Estimated by a model fitted to DFT

ML-estimated HSE06 predicts that P on Si's site next to interstitial vanadium (V, which isn't a vacancy) in diamond cubic Si (Fd-3m) has an association energy for n-type limit, EF = Ec (energy cost of separating the pair) of 0.51 eV. ML-predicted HSE06 predicts that substitutional La on the Si sublattice paired with a Si interstitial in β-Si3N4 has a pair binding energy for a Fermi level at the conduction band's bottom of -0.19 eV. surrogate HSE06 predicts that the O_N-Li_i complex in wurtzite AlN (remark: shallow levels aren't counted) has a (+2/0) level measured from the valence band maximum of 4.1 eV. surrogate HSE06 predicts that the first-neighbour pair formed by the Ca_Zr substitutional defect and substitutional Hf on the O site in Hf0.5Zr0.5O2 in hafnia's polar orthorhombic form, with Hf and Zr in alternate (001) planes has a binding energy (positive if they attract) (between neutral defects) of 6.51 eV. surrogate HSE06 predicts that a complex of interstitial O and a single Y atom replacing Si at nearest-neighbour separation in α-quartz SiO2 has an association energy for Y_Si(-1) + O_i(0) → Y_Si–O_i(-1) of 0.86 eV. ML-predicted HSE06 gives the F_C-Na_i complex in 4H-SiC (P63mc) a neutral-state association energy of 1.96 eV. ML-HSE06 predicts that the Hf_Ga-V_N complex in wurtzite GaN has an energy gain upon Hf_Ga(+1) + v_N(0) → Hf_Ga–v_N(+1) of 0.38 eV. ML-HSE06 predicts that Zr at a site normally held by Ge immediately neighbouring the La_Ge substitutional defect in rutile GeO2 (P42/mnm) has a binding energy (positive if they attract) (La_Ge(+1) + Zr_Ge(0) → La_Ge–Zr_Ge(+1)) of 0.33 eV. surrogate HSE06 predicts that an I atom occupying a N site beside a F atom occupying a N site in BN (F-43m) (remark: shallow levels aren't counted) has a transition level above valence band (+4/+2) of 2.09 eV. estimated HSE06 gives As on W's site next to Nb on W's site in bulk 2H-WSe2 a stabilization energy of the pair in As_W(0) + Nb_W(-1) → As_W–Nb_W(-1) of -0.03 eV. ML-predicted HSE06 gives the P_Sr-H_i complex in tetragonal SrTiO3 a binding energy with pair and constituents neutral of 1.34 eV. surrogate HSE06 predicts that the first-neighbour pair formed by a single Cu interstitial and C on the O sublattice in bixbyite In2O3 (Ia-3) (remark: shallow levels aren't counted) has a transition level above valence band (+1/0) of 2.45 eV. ML-predicted HSE06 predicts that the 1NN complex of Re on the Zr sublattice with the O_i defect in monoclinic ZrO2 has a binding energy associated with Re_Zr(+1) + O_i(-2) → Re_Zr–O_i(-1) of 0.53 eV. ML-predicted HSE06 gives Lu occupying one Hf site as a nearest neighbour of an interstitial Be atom in monoclinic HfO2 (P21/c) (remark: shallow levels aren't counted) a location of ε(+1/-1) above the valence band edge of 4.59 eV. ML-HSE06 predicts that Na on Al's site next to interstitial H in α-Al2O3 (remark: shallow levels aren't counted) has a transition level above valence band (-1/-3) of 6.52 eV. ML-predicted HSE06 predicts that the first-neighbour pair formed by one Mo atom in place of a host Ga atom and the H interstitial in β-Ga2O3 (remark: shallow levels aren't counted) has a +3/+2 level below the conduction band minimum of 2.51 eV. surrogate HSE06 predicts that the first-neighbour pair formed by a single Ga atom replacing Mo and one P atom in place of a host S atom in 2H-MoS2 (P63/mmc) has a complex binding energy with E_F at the conduction band's bottom of -1.06 eV. surrogate HSE06 predicts that Mg at a site normally held by La adjacent to Cd occupying one La site in hexagonal La2O3 has an association energy for Cd_La(0) + Mg_La(+1) → Cd_La–Mg_La(+1) of 0.74 eV. surrogate HSE06 gives Mg on Ca's site next to Si on Ca's site in cubic CaF2 (remark: shallow levels aren't counted) a transition level above valence band (+3/+2) of 0.44 eV. ML-estimated HSE06 gives an Al atom occupying a Ga site next to Ga replacing an As atom in zinc-blende GaAs (F-43m) a Fermi-level-dependent binding energy at the valence band's top of 0.18 eV. ML-predicted HSE06 predicts that the first-neighbour pair formed by the Mg_Zn substitutional defect and N at a site normally held by S in zinc-blende ZnS (F-43m) has a complex binding energy for total charge -1 of 0.34 eV. ML-r2SCAN predicts that Y hopping via vacancies in C (Fd-3m) (diamond-cubic, on C's site, paired with a vacancy of C, charge +1) has a diffusion barrier of 9.78 eV. ML-estimated HSE06 gives In on W's site next to interstitial K in bulk 2H-WS2 a binding energy (positive if they attract) (Fermi level at the conduction band's bottom) of 0.89 eV. ML-estimated HSE06 predicts that a complex of Be occupying one Ti site and an interstitial C atom at nearest-neighbour separation in anatase TiO2 (I41/amd) has an equilibrium binding energy at the host's own trapped hole's level of 1.54 eV.